| compound | symmetry | functional | bulk modulus [GPa] |
|---|---|---|---|
| Ti6Al2SiGe2N | P1 | ML-r²SCAN | 144 |